Estimates, from a fitted model

For each compound: ML-estimated bandgap [eV]; ML-estimated melting point [kelvins]; ML-estimated atomic volume [Å³]; ML-estimated Debye temperature [K]
RuCsSe2O7 is 2.41 905 16.8 222
MoCa3O6 is 2.94 2280 12.9 505
InZr2K3Se11 is 1.82 1055 28 192
Mg0.92Zn0.08F2 is 11.31 1405 10.8 598
Ca2.98Sr0.02Ti2Si3O12 is 1.70 1955 11.1 707
TeSi is 0.98 1026 27 222
CsB3P2S10 is 3.46 786 23 228
TbScS3 is 2.01 1742 21 327
Mg5Rh3O9F is 2.35 1918 10.2 534
CdSe3Br4 is 2.48 502 30 133
FeBa3I3F6 is 2.84 1094 24 177
NbCuO2 is 1.19 1632 12.0 398
Ba3Nd4O9 is 4.64 2254 18.0 326
Ga1.8In0.2S3 is 3.07 1331 22 295
RbBI4O12 is 4.03 699 15.6 223
AgNaGa2Se4 is 2.02 1032 25 188
CuCa2H6O6 is 3.30 1002 8.9 490
SnCuO3 is 2.73 1723 11.8 393
SnYAgSe4 is 1.15 1194 26 190
Nd0.0147Pr0.4753Sm0.21Ba0.3CoO3 is 0.83 1765 11.5 441
LiV0.2N0.8CuO4 is 2.56 786 10.5 409
Sb3ClO4 is 3.12 890 18.4 230
Li5SiSb3 is 1.09 1053 21 285
LaK2Yb3Se4S3 is 2.00 1607 27 214